# A fitted model's guesses for real and hypothetical materials

1. (111)-oriented BiTa₆₃N₆₄ surface (Fm-3m, no. 225): ML-RPBE ΔE_N (RPBE) -1.09 eV